According to ML-r2SCAN+rVV10, amorphous 53.8In$_{2}$O$_{3}$-18.5GeO$_{2}$-15.4HfO$_{2}$-12.3SiO$_{2}$ (mol%) (remark: a learned potential made the glass) has an average coordination number of the cations of 5.46. At the ML-r2SCAN+rVV10 level, the PdSe (100) (P4$_{2}$/mbc)/Te$_{2}$O$_{5}$ (10$\bar{1}$) (P2$_{1}$) interface, coincidence cell 3 shows a shortest interatomic distance across the interface of 2.02 Å.